# Properties predicted by machine learning for materials that may not exist (not first-principles results)

Calculations on LuSi deposited on β-Ga<sub>2</sub>O<sub>3</sub> (001) with ML-r2SCAN meta-GGA yield a specific interfacial energy of -3.67 J m-2.
With ML-r2SCAN meta-GGA, we obtain for LuSc<sub>2</sub>Ga<sub>3</sub>O<sub>9</sub> (lutetium scandium gallium oxide) (No. 119) (temperature: 300) an isotopically pure average lattice thermal conductivity at 300 K (r2SCAN, BTE) of 9.1 W/m·K.
Calculations on Al0.375Ga0.625N/In0.3125Al0.25Ga0.4375N on GaN(0001) with ML-HSE06+SOC (remark: this method failed a lab check) yield a valence band offset ΔE<sub>v</sub> (positive if lower in In<sub>0.3125</sub>Al<sub>0.25</sub>Ga<sub>0.4375</sub>N) of -0.41 eV.
With ML-optB86b-vdW, we obtain for KNa<sub>7</sub>W<sub>2</sub>Se<sub>8</sub>S<sub>2</sub> (No. 2) a predicted VBM–CBM gap of 1.01 eV.
Calculations on substitutional antimony on the tin site (SbSn) in Sn<sub>2</sub>Se<sub>3</sub>S (No. 8) with ML-r2SCAN+rVV10 with HSE06 band edges (remark: further charges may be stable) yield an E(0/+) - E<sub>VBM</sub> of 0.86 eV.
Calculations on amorphous Zr<sub>81</sub>Ti<sub>19</sub> with ML-r2SCAN meta-GGA (remark: a learned potential made the glass) yield a formation energy of 0.15 eV/atom.
With ML-r2SCAN+D4, we obtain for the (0001) surface of CaTe5 (P-3m1) a specific surface energy of 0.14 J m-2.
Calculations on Ti<sub>2</sub>Nb intermetallic (No. 164) with ML-r2SCAN meta-GGA yield a direction-averaged coefficient of linear thermal expansion (CLTE) at 300 K of 7.7 10⁻⁶/K.
Calculations on a neutral vacant nitrogen site (VN) in (N<sub>2</sub>H<sub>6</sub>)Cl<sub>2</sub> (No. 205) (N-rich) with ML-r2SCAN+rVV10 yield a formation energy E<sub>f</sub> of 2.67 eV.
Calculations on the (170) surface plane of DyNiMn intermetallic (No. 63) with ML-r2SCAN meta-GGA yield a specific surface energy of 1.51 J m-2.
With ML-r2SCAN meta-GGA, we obtain for TiTe deposited on c-BN (110) a specific interfacial energy of 2.45 J m-2.
Calculations on substitutional zirconium on the lanthanum site (ZrLa) in La<sub>2</sub>(SeO<sub>3</sub>)<sub>3</sub> (No. 62) (in the growth that favours it most) with ML-r2SCAN with HSE06 band edges (remark: further charges may be stable) yield a defect formation energy E^f for a mid-gap Fermi level of 1.95 eV.
With ML-r2SCAN with HSE06 band edges, we obtain for Zr<sub>3</sub>Cu<sub>4</sub>Si<sub>2</sub> deposited on Si (111) (remark: this method failed a lab check) an electron Schottky barrier of 0.27 eV.
Calculations on Ca<sub>5</sub>Ge<sub>3</sub> deposited on Si (001), with Sr segregation with ML-r2SCAN with HSE06 band edges (remark: this method failed a lab check) yield an electron Schottky barrier of 0.43 eV.
With ML-r2SCAN meta-GGA, we obtain for amorphous GeO<sub>2</sub>-TiO<sub>2</sub>-SiO<sub>2</sub> (21 mol% TiO<sub>2</sub> and 6 mol% SiO<sub>2</sub>, balance GeO<sub>2</sub>) (remark: a learned potential made the glass) a static k value of 7.05.
With ML-r2SCAN meta-GGA, we obtain for MgPdTe<sub>2</sub> (magnesium palladium telluride) (No. 123) an enthalpy of formation of -0.56 eV/atom.